Estimates, from a fitted model

For each compound: ML-estimated band gap [eV]; ML-estimated bulk modulus B [GPa]; ML-estimated thermal conductivity [W/(m K)]; ML-estimated mean atomic volume [Å³]
Ag3NbS3.6Te0.4: 2.21, 26.1, 0.64, 25
AgAs2 [Pa-3]: 0.74, 68, 8.8, 21
Ge₀.₈W₀.₂S₂: 2.22, 19.0, 3.58, 25
CaZrO0.21S2.79 [Pnma]: 2.22, 78, 1.52, 21
MnCr₂S₃.₉₆Se₀.₀₄: 1.57, 92, 4.04, 18.5
CuInBa0.63S1.37: 1.37, 52, 1.34, 23
BaMg₂AlN₃: 2.96, 104, 2.81, 14.1
Sr₅Ca₂N₂O₄: 2.13, 81, 1.83, 18.3